Estimated by a model fitted to DFT

Task: estimate the ML-estimated r2SCAN+rVV10 result for Cr5B3 (101)/BiFeO3 (11-20) (remark: this method failed a lab check: work of separation).
Answer: work of separation 3.49 J/m²

Q: What does ML-estimated r2SCAN+rVV10 give for CuAl (11-2)/cubic CdSe (110) (remark: this method failed a lab check: work of separation)?
A: The work of separation is 1.14 J/m².

Q: What does ML-estimated r2SCAN+rVV10 give for P63/mmc NiAs(10-10) on Fm-3m BaF2(110) (remark: this method failed a lab check: work of separation)?
A: The work of separation is 0.25 J/m².

Task: estimate the ML-estimated r2SCAN+rVV10 result for Pnnm CuSe2(101) on P42/ncm AuI(001) (remark: this method failed a lab check: work of separation).
Answer: work of separation 0.28 J/m²

Task: estimate the ML-estimated r2SCAN+rVV10 result for Pm-3m PrHg(111) on R-3m HgIn(01-12).
Answer: work of separation 1.87 J/m²

Task: estimate the ML-estimated r2SCAN+rVV10 result for I4/mcm Hf2Ge(211) on Fm-3m TiN(100).
Answer: work of separation 2.27 J/m²

Q: What does ML-estimated r2SCAN+rVV10 give for P6/mmm ZrB2(10-11) on Pm-3m ThTe(110)?
A: The work of separation is 2.09 J/m².

Task: estimate the ML-estimated r2SCAN+rVV10 result for Cd (0001) on TiB (210) (FeB type) (remark: this method has passed no lab check, and failed one on pairs that react).
Answer: work of separation 2 J/m²